At the ML-DFT (r2SCAN) level, a-W0.45Sr0.41Si0.14O1.69N0.23 (remark: a learned potential made the glass) shows a static k value of 10.